Estimates, from a fitted model

For each compound: ML-estimated energy gap [eV]; ML-estimated nanoindentation hardness [GPa]; ML-estimated formation enthalpy [eV per atom]; ML-estimated Debye temperature θ_D [kelvin]
MnH₄S₂O₅: 5.2 1.83 -1.2 360
Cs₃YP₂Se₆: 2.2 1.49 -1.2 150
Sc0.29In0.71N (space group P63mc): 2.0 8.7 -0.63 430
EuMn1.92Ba0.08Sb2 (space group P-3m1): 0.47 2.56 -0.61 220
NaZn₂AlO₄: 4.3 5.9 -2.4 460
P₂Se₂.₉₄S₀.₀₆: 2.4 0.73 -0.13 180
Li₂Pd₃Se₄: 0.77 2.00 -0.66 210
Rb₃Er₂I₉: 3.5 0.59 -1.6 110
LiSe₂Bi: 0.21 0.98 -0.73 200
LiGa(GeTe₃)₂: 0.8 2.00 -0.38 170
orthorhombic Eu₄B₁₁O₂₀F₀.₉Ga₀.₁ (space group No. 36): 3.7 9.3 -3.0 510
Co₀.₉₈Cr₀.₀₂F₂: 5.5 3.27 -2.4 420
Ta₀.₆Si₀.₄S₃: 1.8 2.36 -0.8 210
SrAg2GeSe4: 1.4 1.50 -0.77 180
Na2ZnSnS4: 2.6 1.65 -1.0 230
AgNa₂Ta₀.₄Nb₀.₆Se₄: 1.8 1.35 -0.9 160
SbRuS: 1.0 8.9 -0.47 420
Cs₃As₇Se₁₂: 1.6 0.65 -0.46 150
CdInP₀.₇Sb₀.₃S: 1.3 2.78 -0.49 230
EuZn3P3: 1.1 4.96 -0.73 330
Sc₂Br₄O₁₃: 5.3 3.10 -0.9 280
CuIn3As2O2: 0.52 3.52 -0.79 240
ZrS5: 1.5 2.22 -1.0 230
rhombohedral MgZr₀.₁Ti₀.₉O₃ (space group No. 148): 3.9 9.1 -3.3 680